β-Al<sub>1.25</sub>In<sub>0.25</sub>Ga<sub>0.5</sub>O<sub>3</sub>/β-Al<sub>x</sub>In<sub>1−x</sub>GaO<sub>3</sub> (x = 0.75) interface, pseudomorphic on β-Al<sub>1.5</sub>In<sub>0.25</sub>Ga<sub>0.25</sub>O<sub>3</sub>(001) by an ML model of a dielectric-dependent hybrid with spin–orbit coupling (remark: this method failed a lab check) → valence-band edge of β-Al<sub>1.25</sub>In<sub>0.25</sub>Ga<sub>0.5</sub>O<sub>3</sub> above that of β-Al<sub>0.75</sub>In<sub>0.25</sub>GaO<sub>3</sub> -0.19 eV
silver niobate/lanthanum scandate interface, pseudomorphic on KTaO<sub>3</sub>(001) by an ML model of a dielectric-dependent hybrid with spin–orbit coupling (remark: this method failed a lab check) → valence-band edge of AgNbO<sub>3</sub> above that of LaScO<sub>3</sub> 0.81 eV
Ba0.5Pb0.5Ti0.75Ge0.25O3/NaSbO3 on SrSn0.5Ti0.5O3(001) by an ML model of a dielectric-dependent hybrid with spin–orbit coupling (remark: this method failed a lab check) → valence-band edge of Ba<sub>0.5</sub>Pb<sub>0.5</sub>Ti<sub>0.75</sub>Ge<sub>0.25</sub>O<sub>3</sub> above that of NaSbO<sub>3</sub> 1.45 eV
K<sub>x</sub>Ag<sub>1−x</sub>SbO<sub>3</sub> (x = 0.5)/CaZr<sub>x</sub>Ti<sub>1−x</sub>O<sub>3</sub> (x = 0.75) interface, pseudomorphic on PbSnO<sub>3</sub>(001) by an ML model of a dielectric-dependent hybrid with spin–orbit coupling (remark: this method failed a lab check) → valence-band edge of K<sub>0.5</sub>Ag<sub>0.5</sub>SbO<sub>3</sub> above that of CaZr<sub>0.75</sub>Ti<sub>0.25</sub>O<sub>3</sub> 0.69 eV
β-Al<sub>x</sub>In<sub>1−x</sub>GaO<sub>3</sub> (x = 0.75)/β-(Al<sub>x</sub>Ga<sub>1−x</sub>)<sub>2</sub>O<sub>3</sub> (x = 0.625) interface, pseudomorphic on β-Al<sub>0.5</sub>Ga<sub>1.5</sub>O<sub>3</sub>(001) by an ML model of a dielectric-dependent hybrid with spin–orbit coupling (remark: this method failed a lab check) → valence-band edge of β-Al<sub>0.75</sub>In<sub>0.25</sub>GaO<sub>3</sub> above that of β-Al<sub>1.25</sub>Ga<sub>0.75</sub>O<sub>3</sub> 0.20 eV
La<sub>0.5</sub>Y<sub>0.5</sub>Al<sub>0.25</sub>Sc<sub>0.75</sub>O<sub>3</sub>/BiAlO<sub>3</sub> interface, pseudomorphic on K<sub>0.5</sub>Ag<sub>0.5</sub>NbO<sub>3</sub>(001) by an ML model of a dielectric-dependent hybrid with spin–orbit coupling (remark: this method failed a lab check) → valence-band edge of La<sub>0.5</sub>Y<sub>0.5</sub>Al<sub>0.25</sub>Sc<sub>0.75</sub>O<sub>3</sub> above that of BiAlO<sub>3</sub> -0.68 eV
lanthanum lutetium oxide/Sr<sub>x</sub>Pb<sub>1−x</sub>TiO<sub>3</sub> (x = 0.5) interface, pseudomorphic on SrHfO<sub>3</sub>(001) by an ML model of a dielectric-dependent hybrid with spin–orbit coupling (remark: this method failed a lab check) → valence-band edge of LaLuO<sub>3</sub> above that of Sr<sub>0.5</sub>Pb<sub>0.5</sub>TiO<sub>3</sub> -0.55 eV
Sr<sub>0.5</sub>Pb<sub>0.5</sub>Zr<sub>0.25</sub>Ti<sub>0.75</sub>O<sub>3</sub>/SrZr<sub>x</sub>Ge<sub>1−x</sub>O<sub>3</sub> (x = 0.25) interface, pseudomorphic on AgTaO<sub>3</sub>(001) by an ML model of a dielectric-dependent hybrid with spin–orbit coupling (remark: this method failed a lab check) → valence-band edge of Sr<sub>0.5</sub>Pb<sub>0.5</sub>Zr<sub>0.25</sub>Ti<sub>0.75</sub>O<sub>3</sub> above that of SrZr<sub>0.25</sub>Ge<sub>0.75</sub>O<sub>3</sub> 1.04 eV